# ML estimates for real and hypothetical materials (not simulated directly)

[ML-r²SCAN+rVV10] Ge3S6Sc2 [R3m], at 300 K: lattice contribution to thermal conductivity in the isotopically pure limit = 3.4 W/m-K
[ML-DFT-r2SCAN] Ac3Ag2IrO9Pt [R3c], temperature: 300: average LTC at room temperature excluding isotope scattering, from r2SCAN Boltzmann transport calculations = 2.18 W/m-K
[ML-DFT-r2SCAN] K4Rb2CeZrF14 [Pm], at 300 K: lattice contribution to thermal conductivity in the isotopically pure limit = 0.63 W/m-K
[ML-DFT-r2SCAN] magnesium metasilicate [Imma]: average LTC at room temperature excluding isotope scattering, from r2SCAN Boltzmann transport calculations = 18.2 W/m-K
[ML-DFT-r2SCAN] As2CO15ThZr3 [P2_1], at 300 K: lattice contribution to thermal conductivity in the isotopically pure limit = 1.17 W/m-K
[ML-r²SCAN+rVV10] zinc beryllium selenide ZnBe3Se4 [P-43m]: average LTC at room temperature excluding isotope scattering, from r2SCAN Boltzmann transport calculations = 35 W/m-K
[ML-DFT-r2SCAN] BaMg3O14Se2Th3 [Pbcn], at 300 K: lattice contribution to thermal conductivity in the isotopically pure limit = 2.23 W/m-K
[ML-r²SCAN+D4] InAl2Te3 [C2/m]: average LTC at room temperature excluding isotope scattering, from r2SCAN Boltzmann transport calculations = 4.1 W/m-K
[ML-DFT-r2SCAN] Ca3Si8P14 [P21/c], at 300 K: lattice contribution to thermal conductivity in the isotopically pure limit = 2.84 W/m-K
[ML-DFT-r2SCAN] BaO12Pb2S3 [P1], temperature: 300: average LTC at room temperature excluding isotope scattering, from r2SCAN Boltzmann transport calculations = 0.64 W/m-K
[ML-DFT-r2SCAN] O6Ra2SbYb [Fddd], at 300 K: lattice contribution to thermal conductivity in the isotopically pure limit = 3.08 W/m-K
[ML-r²SCAN+rVV10] barium selenide [Fm-3m], temperature: 300: average LTC at room temperature excluding isotope scattering, from r2SCAN Boltzmann transport calculations = 10.4 W/m-K
[ML-r²SCAN+D4] AgCaLuPuS5 [P-1]: average LTC at room temperature excluding isotope scattering, from r2SCAN Boltzmann transport calculations = 1.31 W/m-K
[ML-DFT-r2SCAN] MgSeO4·H2O [C2/c], at 300 K: lattice contribution to thermal conductivity in the isotopically pure limit = 3.5 W/m-K
[ML-r²SCAN+rVV10] C4H7LiO2 [P2_1/c], at 300 K: lattice contribution to thermal conductivity in the isotopically pure limit = 1.95 W/m-K
[ML-r²SCAN+rVV10] beryllium cadmium sulfide BeCd3S4 [Pbcn], at 300 K: lattice contribution to thermal conductivity in the isotopically pure limit = 4.3 W/m-K